Li4CuTe3 (space group Pmmn, orthorhombic) by ML-HSE06 → estimated energy gap 0.00 eV